Machine-learning estimates, not calculations

We ran surrogate r2SCAN+rVV10 on BaTiO$_3$(010) (Amm2) on a Bi$_2$MgO$_6$(100) (P4$_2$/mnm) substrate and found that its work of separation W$_{sep}$ is 1.58 J/m2. When AlN(10$\bar{1}$0) (P6$_3$mc) on a Ga$_3$PO$_7$(11$\bar{2}$0) (R3m) substrate is calculated with surrogate r2SCAN+rVV10, the work of separation W$_{sep}$ is 2.87 J/m2. When LaNi$_2$(100) (Fd$\bar{3}$m) on a Ta$_2$GaC(0001) (P6$_3$/mmc) substrate is calculated with surrogate r2SCAN+rVV10, the work of separation W$_{sep}$ is 3.89 J/m2. When Sn(110) (I4$_1$/amd) on a ZrH$_2$(101) (I4/mmm) substrate is calculated with surrogate r2SCAN+rVV10, the work of separation W$_{sep}$ is 1.54 J/m2.